Machine-learning estimates, not calculations

ML-predicted r2SCAN predicts that Si-site Mg with an adjacent Si vacancy, q = -4 in SiC [P63mc] (4H) has a kinetic barrier to long-range diffusion of 3.43 eV.